the In0.4375Ga0.5625As0.8125P0.1875/In0.25Al0.1875Ga0.5625Sb interface, strained to InP (001) was studied in ML-HSE06 + spin-orbit coupling (remark: this method failed a lab check), where its conduction band offset ΔE_c (positive if lower in the first layer) equals 0.68 eV.